Approximate values: calculated results with some random noise added.

With approximate r²SCAN, the migration barrier (in all three dimensions) for diffusion of interstitial antimony in bixbyite scandium(III) oxide (q = +5) (remark: r2SCAN's barrier changed by +0.54 eV from the smaller supercell to the larger, so it may not be converged in the cell's size) is 3.2 eV.
Density functional theory with approximate r²SCAN puts the segregation energy (from the interior of GaN) for phosphorus substituted for nitrogen at the interface of AlN grown on GaN(0001) (2.85×10¹⁴ per cm²) at about 0.1 eV.
In this work, the hole barrier from the lower sheet into the upper for a cadmium chloride/Sb₂Te₂Se van der Waals heterostructure (remark: this method failed a lab check: barrier for holes) at the approximate r²SCAN+rVV10 with HSE06 band edges level is about 3.57 eV.
System: aluminum-vacancy-assisted migration of aluminum-site niobium in aluminium (Al); functional: approximate r²SCAN; vacancy formation energy: about 1.1 eV.
The approximate LDA (VASP, on a learned potential's structure) prediction for the segregation energy per defect of a Σ = 5 (310) boundary in molybdenum containing oxygen in interstitial void 1 is -2.08 eV.
The approximate r²SCAN+rVV10 result for the work of separation of the Ca₂ZnN₂(001) (I4/mmm)/magnesium aluminate (100) (Fd-3m) interface is about 2.22 J/m².
Within approximate r²SCAN, the energy relative to the main interface site (in place of Si, in the first atomic layer of Si) for Zn in place of Ge or Si at the interface of Ge on Si(111) (1.95×10¹⁴ per cm²) comes to 0.5 eV.
System: the interface between Al₀.₂₅Ga₀.₇₅N and the GaN(0001) substrate; functional: approximate r²SCAN; valence band offset (Al0.25Ga0.75N less GaN): -0.2 eV.
For the binding energy (positive if they attract) (between neutral defects) for the Se_Si–Au_Si pair in elemental silicon (Si), the approximate HSE value is 1.94 eV.
Estimated unrelaxed work of separation for a film of crystalline V₃ScN₄ on a-HfO₂, with 7 interfacial O atoms per nm² (remark: a learned potential made the glass) (approximate r²SCAN): 4.1 J/m².
Q: What is the approximate r²SCAN transition level above valence band (-2/-3) for the Mg_Si–C_O pair in low quartz (silicon(IV) oxide) (remark: C_O–Mg_Si(-3) may not be converged)? A: about 5.4 eV.
The approximate r²SCAN+rVV10 with HSE06 band edges functional places the hole barrier for Ti₂AlN(0001) (P6₃/mmc)/GeAsSe(001) (Pnna) (remark: this method failed a lab check: a barrier's change between two metals on one substrate) at about 1.39 eV.
The approximate r²SCAN segregation energy (from the interior of Si0.75Ge0.25) for Te in place of Ge or Si at the interface of Si on Si0.75Ge0.25(001) (1.66×10¹⁴ per cm²) (remark: the alloy is an ordered stand-in) is about -0.01 eV.
When the La_Hf–C_O pair in polar orthorhombic hafnium dioxide (Pca2₁) is treated with approximate r²SCAN, the transition level above valence band (-1/-2) is 2.5 eV.
